Surrogate-model predictions for known or invented materials (not calculations):

At the ML-r2SCAN with HSE06 band edges level, an aluminum-for-silicon substitution in feldspar-type SrGa2Si2O8 (in the growth environment that most promotes this defect) (remark: further charges may be stable) shows a midgap formation energy of 1.07 eV.